Surrogate-model predictions

According to ML-estimated r2SCAN, Mg_i in charge state 0 in Al2O3 (space group R-3c) (corundum) has a diffusion barrier of 1.79 eV.